A fitted model's guesses:

Task: estimate the ML-r2SCANh result for H3Ta3OS2F12 (P4/n, #85).
Answer: low-frequency dielectric constant 5.73

Q: What does ML-r2SCAN+U and HSE06 give for CaFe2O(BO3)2 (R32)?
A: The low-frequency dielectric constant is 6.6.

Task: estimate the ML-r2SCANh result for the zinc tin sulfide Zn4SnS6 (C222, #21).
Answer: low-frequency dielectric constant 8.5

Q: What does ML-r2SCANh give for the rhodium aluminum oxide RhAlO3 (P63/mmc, #194)?
A: The low-frequency dielectric constant is 9.3.